Q: What does ML-DFT (r2SCAN) give for Rb5SnSb3 [C2/m]?
A: The incompressibility is 12.9 GPa.

Task: estimate the ML-DFT (r2SCAN) result for LaAcCu4 [C2/m].
Answer: incompressibility 64 GPa

Task: estimate the ML-DFT (r2SCAN) result for AlTl3SbTe2AsS4 [P-3m1].
Answer: incompressibility 25.6 GPa

Q: What does ML-DFT-PBEsol give for aluminum chromium nitride (Al3CrN) [P4/mbm]?
A: The incompressibility is 149 GPa.

Q: What does ML-DFT (r2SCAN) give for Be6Al3Co4SbRu3 [Pc]?
A: The incompressibility is 186 GPa.

Task: estimate the ML-DFT (r2SCAN) result for Fr4KF5 [I4/m].
Answer: incompressibility 24.9 GPa

Q: What does ML-DFT (r2SCAN) give for NaAl3Si2Cl18 [P-3m1]?
A: The incompressibility is 8.0 GPa.

Task: estimate the ML-DFT (r2SCAN) result for strontium manganate(VI) (SrMnO4) [I4_1/a].
Answer: incompressibility 80 GPa

Task: estimate the ML-DFT (r2SCAN) result for Ca3Mg4Ti4O15 [P-1].
Answer: incompressibility 139 GPa

Task: estimate the ML-DFT (r2SCAN) result for Sr3Zn8Sb3 [Immm].
Answer: incompressibility 49.8 GPa

Q: What does ML-DFT (r2SCAN) give for V6CdFe3Ni3 [C2]?
A: The incompressibility is 149 GPa.

Q: What does ML-DFT (r2SCAN) give for calcium bismuth oxide (CaBi2O4) [P-1]?
A: The incompressibility is 32.5 GPa.

Q: What does ML-r2SCAN+rVV10 give for Mg2RhAu3 [Cmcm]?
A: The incompressibility is 126 GPa.

Task: estimate the ML-DFT (r2SCAN) result for Mn2Au9In [P4/mmm].
Answer: incompressibility 135 GPa

Q: What does ML-DFT (r2SCAN) give for the Sr-Ni-Al compound SrNi3Al2 [Pnma]?
A: The incompressibility is 91 GPa.

Q: What does ML-DFT (r2SCAN) give for sodium scandium cobalt boride (NaScCo3B14) [I4/mmm]?
A: The incompressibility is 203 GPa.

Q: What does ML-DFT (r2SCAN) give for Mn17In15Ge2Pt8 [C2/m]?
A: The incompressibility is 94 GPa.

Task: estimate the ML-DFT (r2SCAN) result for TiV2AlC2 [P63/mmc].
Answer: incompressibility 199 GPa

Task: estimate the ML-DFT (r2SCAN) result for the Ba-La-Au compound Ba3LaAu4 [P4/mmm].
Answer: incompressibility 41.7 GPa

Task: estimate the ML-r2SCAN+rVV10 result for sodium zinc tin germanide (Na4Zn2SnGe) [Amm2].
Answer: incompressibility 28.5 GPa

Q: What does ML-DFT (r2SCAN) give for samarium hafnium carbide (Sm2Hf2C3) [P3m1]?
A: The incompressibility is 117 GPa.

Q: What does ML-r2SCAN+U give for TaCo6MoO12 [R3]?
A: The incompressibility is 183 GPa.

Q: What does ML-DFT (r2SCAN) give for Ru2SiIn [Fm-3m]?
A: The incompressibility is 227 GPa.

Task: estimate the ML-r2SCAN+rVV10 result for Cu2SiSe2S [Pbcm].
Answer: incompressibility 70 GPa